Estimated by a model fitted to DFT

Compound & Method & Remark & Work of separation [J/m²] \\
\hline
YbIn(111) [Pm-3m] on CaCN2(01-12) [R-3m] & ML-estimated r²SCAN+rVV10 & this method failed a lab check: work of separation & 0.65 \\
Ni3Si(111) [Pm-3m] on Ti6O(0001) [P-31c] & ML-estimated r²SCAN+rVV10 & - & 5.27 \\
AlF3(10-14) [R-3c] on SrF2(110) [Fm-3m] & ML-estimated r²SCAN+rVV10 & - & 0.58 \\
Y2SiO5(10-1) [C2/c] on RbCl(100) [Fm-3m] & ML-estimated r²SCAN+rVV10 & - & 0.81 \\
MnTe(0001) [P63/mmc] on BeS(111)B [F-43m] & ML-estimated r²SCAN+rVV10 & - & 0.41 \\
B-terminated HfB2(0001) covered by Ga(010) & ML-estimated r²SCAN+rVV10 & this method has passed no lab check, and failed one on pairs that react & 2.99 \\
P-3m1 TiTe2(0001) on Fm-3m HfN(100) & ML-estimated r²SCAN+rVV10 & - & 1.5 \\
YGa2(11-20) [P6/mmm] on MgTe(11-20) [P63mc] & ML-estimated r²SCAN+rVV10 & this method failed a lab check: work of separation & 0.88 \\
IrGe(011) [Pnma] on Cs2P3(111) [Fmmm] & ML-estimated r²SCAN+rVV10 & this method failed a lab check: work of separation & 0.73 \\
KBr(100) [Fm-3m] on Nd2O2S(0001) [P-3m1] & ML-estimated r²SCAN+rVV10 & - & 0.32 \\
Nb2B3(111) [Cmcm] on FeRh(110) [Pm-3m] & ML-estimated r²SCAN+rVV10 & - & 3.84 \\
P4/mmm Sr2Nb5O9(001) on P-62m TaN(11-20) & ML-estimated r²SCAN+rVV10 & - & 2.09 \\
Pm-3m Ni3Ge(111) on Pnma Ca2Ge(100) & ML-estimated r²SCAN+rVV10 & this method failed a lab check: work of separation & 1.46 \\
C2/m Y2Si2O7(110) on R-3m MgAl2Se4(0001) & ML-estimated r²SCAN+rVV10 & - & 0.35 \\
Ti(10-10) [P63/mmc] on AlInN2(100) [Pmc21] [wurtzite (11-20)] & ML-estimated r²SCAN+rVV10 & this method failed a lab check: work of separation & 4.13 \\
YPt2(111) [Fd-3m] on ScSe(100) [Fm-3m] & ML-estimated r²SCAN+rVV10 & - & 2.11 \\